Estimated by a model fitted to DFT

wurtzite AlN in P63mc, one Sr atom in place of a host Al atom with the Ge_Al substitutional defect as its nearest neighbour by estimated HSE06 → binding energy (positive if they attract) (Fermi level at the valence band's top) -0.27 eV
α-Al2O3, S at a site normally held by O as a nearest neighbour of the Mg-on-Al substitution by surrogate HSE06 → binding energy (positive if they attract) (between neutral defects) 1.74 eV
wurtzite BeO, iodine atom occupying an oxygen site beside fluorine replacing an oxygen atom by surrogate HSE06 → neutral binding energy 3.06 eV
alpha-quartz SiO2, substitutional Cd on the Si site next to a single Sb atom replacing Si by ML-predicted HSE06 → association energy for Cd_Si(-1) + Sb_Si(+1) → Cd_Si–Sb_Si(0) 1.34 eV
diamond cubic Si in Fd-3m, extra, interstitial chlorine atom beside zinc substituting for silicon by ML-HSE06 → binding energy in the neutral charge state 2.12 eV
2H-WSe2 in P63/mmc, P on the W sublattice paired with Ti substituting for W at nearest-neighbour distance by ML-predicted HSE06 → binding energy when E_F lies at the conduction band's bottom -0.72 eV
HfZrO4 in Pc, first-neighbour pair formed by one K atom in an interstitial position and one Fe atom in place of a host Hf atom, an ordered alloy by ML-HSE06 → binding energy of the complex formed via Fe_Hf(-2) + K_i(-1) → Fe_Hf–K_i(-3) 1.12 eV
rutile GeO2 in P42/mnm, nitrogen on the oxygen site paired with scandium at a germanium site by ML-HSE06 → binding energy (positive if they attract) (N_O(0) + Sc_Ge(-1) → N_O–Sc_Ge(-1)) -0.17 eV
hafnium oxide in Pca2<sub>1</sub>, No. 29, zirconium replacing hafnium adjacent to a vanadium interstitial defect by surrogate HSE06 hybrid DFT → binding energy (positive if they attract) (Fermi level at mid-gap) 0.04 eV
4H-SiC, first-neighbour pair formed by Sn occupying one C site and Se occupying one C site by ML-estimated HSE06 → energy gain upon Se_C(+2) + Sn_C(0) → Se_C–Sn_C(+2) -0.1 eV
beta-Si3N4, single Se atom replacing N with substitutional P on the N site as its nearest neighbour by ML-predicted HSE06 → Fermi-level-dependent binding energy at the valence band's top -0.62 eV
diamond, Cr interstitial beside a Sr atom occupying a C site by surrogate HSE06 → binding energy (positive if they attract) (Sr_C(0) + Cr_i(+1) → Sr_C–Cr_i(+1)) 4.64 eV
rhombohedral LaAlO3 in R-3c, Ta substituting for Al with a single N atom replacing O as its nearest neighbour by ML-HSE06 → pair binding energy for a Fermi level at the valence band's top -1.29 eV
zinc-blende GaAs, complex of Mg on the Ga site and a Cr interstitial by ML-HSE06 → binding energy (positive if they attract) (Fermi level at the valence band's top) 0.87 eV
wurtzite GaN, Ca-on-Ga substitution paired with the Ni-on-Ga substitution at nearest-neighbour distance by ML-predicted HSE06 → binding energy (positive if they attract) (Ca_Ga(-1) + Ni_Ga(-1) → Ca_Ga–Ni_Ga(-2)) -0.37 eV
zinc-blende ZnS in F-43m, N_S-P_S pair by estimated HSE06 → binding energy (positive if they attract) (N_S(0) + P_S(+1) → N_S–P_S(+1)) 1.07 eV